Estimated by a model fitted to DFT

[ML-predicted HSE06] monoclinic HfO2, B_Hf-Nb_Hf pair: binding energy for all-neutral constituents = 3.34 eV
[surrogate HSE06] wurtzite GaN, La on Ga's site next to Si on Ga's site: binding energy (positive if they attract) (La_Ga(0) + Si_Ga(+1) → La_Ga–Si_Ga(+1)) = 0.21 eV